Sn(100) on YPO4(100) (zircon structure) | ML-r²SCAN+rVV10 with HSE06 band edges | electron barrier height 3.55 eV
silver(001)–magnesium titanate (0001) interface | ML-r²SCAN+rVV10 with HSE06 band edges | electron barrier height 2.10 eV
osmium(0001)–yttrium tantalate (−111) interface | ML-r²SCAN+rVV10 with HSE06 band edges | electron barrier height 2.14 eV
copper(001)–Sr-terminated strontium stannate (010) interface | ML-r²SCAN+rVV10 with HSE06 band edges | electron barrier height 0.47 eV